Surrogate-model predictions

## w-AlN, As in place of one N atom paired with Li in place of one Al atom
ML-HSE06 results
remark: shallow levels aren't counted
transition level below conduction band (+2/+1): 3.9 eV

## sapphire (Al2O3), As replacing an O atom paired with Zr replacing an Al atom
surrogate HSE06 results
binding energy of the pair in charge state 0: 1.17 eV